At the ML-r2SCAN with HSE06 band edges level, magnesium incorporated on the scandium sublattice (Mg_Sc) in scandium orthoniobate in I41/amd (remark: further charges may be stable) shows an acceptor level (0/−) above Ev of 0.8 eV. At the ML-r2SCAN meta-GGA level, BaSnP2O8 in P-3 (at 300 K) shows an isotope-pure lattice thermal conductivity (LTC) of 2.1 W/(m K). According to ML-r2SCAN+rVV10, bilayer Ta2AgF12 (remark: this method failed a lab check) has a work of separation W_sep of 0.26 J m⁻². According to ML-r2SCAN+rVV10, AgHg2InTe4 in I-4 has a bulk elastic modulus of 43 GPa. At the ML-r2SCAN meta-GGA level, the Si_Sr–Sr_Si double antisite in Sr2Ga2SiO7 in P21 (charge: 0) shows an energy required to interchange two atoms on nearby lattice sites of 6.1 eV. At the ML model of a dielectric-dependent hybrid+SOC level, the β-AlGaO3/β-(AlxGa1−x)2O3 (x = 0.75) heterojunction, coherently strained to (010)-oriented β-Al2O3 (remark: this method failed a lab check) shows a conduction band discontinuity ΔEc (positive if higher in β-Al1.5Ga0.5O3) of 0.4 eV. At the ML-r2SCANh level, MgBaSi2As4 in P21 shows a static εr of 14. According to ML-r2SCAN meta-GGA, La3InC4 in Pm-3m has a formation enthalpy of -0.2 eV/atom.